Estimates for ideal, clean interfaces

Within estimated r2SCAN+rVV10, MoTe$_{2}$(001) [P2$_{1}$/m] deposited on ErSb(100) [Fm$\bar{3}$m] is found to have a work of separation of 0.48 J/m².
Within estimated r2SCAN+rVV10, TiGa$_{3}$(112) [I4/mmm] deposited on LuN(100) [Fm$\bar{3}$m] (remark: this method failed a lab check: work of separation) is found to have a work of separation of 1.34 J/m².
Mo$_{3}$Si(100) [Pm$\bar{3}$n] deposited on BaMoO$_{4}$(001) [I4$_{1}$/a] was studied in estimated r2SCAN+rVV10 (remark: this method failed a lab check: work of separation), where its work of separation equals 1.1 J/m².
Tl(0001) on Sn-ended SrSnO3(010) (orthorhombic perovskite structure) was studied in estimated r2SCAN+rVV10 (remark: this method failed a lab check: a work of adhesion's change between two substrates), where its work of separation equals 0.94 J/m².
Within estimated r2SCAN+rVV10, CoGe$_{2}$(111) [Cmce] deposited on Ca(110) [Fm$\bar{3}$m] is found to have a work of separation of 2.38 J/m².
Within estimated r2SCAN+rVV10, Ti(0001)/MoB(110) (α-MoB structure) (remark: this method has passed no lab check, and failed one on pairs that react) is found to have a work of separation of 4.92 J/m².
Within estimated r2SCAN+rVV10, Ta(100) [Im$\bar{3}$m] deposited on CrN(100) [Fm$\bar{3}$m] (remark: this method failed a lab check: work of separation) is found to have a work of separation of 2.83 J/m².
Within estimated r2SCAN+rVV10, Fm-3m Pt(100) on I41/a BaWO4(001) (remark: this method failed a lab check: work of separation) is found to have a work of separation of 0.84 J/m².
Ir$_{2}$Si(001) [Pnma] deposited on IrO$_{2}$(100) [P4$_{2}$/mnm] was studied in estimated r2SCAN+rVV10, where its work of separation equals 2.87 J/m².
P42/mnm CrO2(100) on Fm-3m PbS(110) was studied in estimated r2SCAN+rVV10 (remark: this method failed a lab check: work of separation), where its work of separation equals 1.12 J/m².
Co$_{2}$Si(101) [Pnma] deposited on SrSn$_{2}$As$_{2}$(0001) [R$\bar{3}$m] was studied in estimated r2SCAN+rVV10, where its work of separation equals 1.89 J/m².
Within estimated r2SCAN+rVV10, R-3m Bi2Te2S(0001) on I4/mmm RbAgO(110) is found to have a work of separation of 0.35 J/m².
Within estimated r2SCAN+rVV10, TaGe$_{2}$(10$\bar{1}$0) [P6$_{2}$22] deposited on AlF$_{3}$(01$\bar{1}$2) [R$\bar{3}$c] (remark: this method failed a lab check: work of separation) is found to have a work of separation of 0.82 J/m².
Within estimated r2SCAN+rVV10, ZrMo$_{2}$(100) [Fd$\bar{3}$m] deposited on HfO$_{2}$(001) [P4$_{2}$/nmc] (remark: this method failed a lab check: work of separation) is found to have a work of separation of 1.95 J/m².
Pd(110) [Fm$\bar{3}$m] deposited on LaAlO$_{3}$(10$\bar{1}$4) [R$\bar{3}$c] was studied in estimated r2SCAN+rVV10 (remark: this method failed a lab check: work of separation), where its work of separation equals 1.64 J/m².
CdF$_{2}$(110) [Fm$\bar{3}$m] deposited on BaTiO$_{3}$(100) [P4mm] was studied in estimated r2SCAN+rVV10, where its work of separation equals 1.57 J/m².
BaZrO$_{3}$(100) [Pm$\bar{3}$m] deposited on NaMgAs(001) [P4/nmm] was studied in estimated r2SCAN+rVV10, where its work of separation equals 1.58 J/m².
Within estimated r2SCAN+rVV10, Cu(100) [Fm$\bar{3}$m] deposited on YGe(010) [Cmcm] is found to have a work of separation of 2.56 J/m².
P63/mmc Zn(10-10) on Fm-3m PbS(111) was studied in estimated r2SCAN+rVV10 (remark: this method failed a lab check: work of separation), where its work of separation equals 0.41 J/m².
Within estimated r2SCAN+rVV10, Ca$_{2}$Ge(001) [Pnma] deposited on InSb(111)A [F$\bar{4}$3m] is found to have a work of separation of 1.32 J/m².
WSi$_{2}$(001) [I4/mmm] deposited on Nb$_{5}$Si$_{3}$(100) [I4/mcm] was studied in estimated r2SCAN+rVV10, where its work of separation equals 4.18 J/m².
NiSb(10$\bar{1}$1) [P6$_{3}$/mmc] deposited on NbRh$_{3}$(110) [Pm$\bar{3}$m] was studied in estimated r2SCAN+rVV10, where its work of separation equals 3.31 J/m².
TiTc(110) [Pm$\bar{3}$m] deposited on TiC(100) [Fm$\bar{3}$m] was studied in estimated r2SCAN+rVV10, where its work of separation equals 3.98 J/m².
Pm-3m CoAl(110) on P4/nmm SmSF(001) was studied in estimated r2SCAN+rVV10 (remark: this method failed a lab check: work of separation), where its work of separation equals 1.42 J/m².